Estimated by a model fitted to DFT

1. monoclinic hafnium oxide, vacancy on the Hf sublattice paired with a vanadium interstitial: ML-hybrid DFT (HSE06) binding energy (positive if they attract) (v_Hf(-4) + vanadium_i(0) → v_Hf–vanadium_i(-4)) 1.72 eV
2. 4H-silicon carbide, vanadium on the silicon site next to antimony on the silicon site: ML-predicted HSE06 hybrid DFT E_b for Sb_Si^{+} + vanadium_Si^{+} -> (Sb_Si–vanadium_Si)^{2+} (isolated defects minus complex) -0.33 eV
3. α-quartz SiO2, nearest-neighbour pair of substitutional Ag on the Si site and C at a site normally held by O: surrogate HSE06 fixed-charge binding energy (q = -2) 2.48 eV
4. diamond cubic Si [Fd-3m], Ge_Si-Pt_Si pair: estimated HSE06 E_B (neutral) 0.1 eV
5. Hf0.5Zr0.5O2 in hafnia's polar orthorhombic form, with Hf and Zr in alternate (001) planes, nearest-neighbor pair of a Fe atom at an interstitial site and S replacing an O atom: ML-estimated HSE06 binding energy (positive if they attract) (S_O(0) + Fe_i(+2) → S_O–Fe_i(+2)) 0.61 eV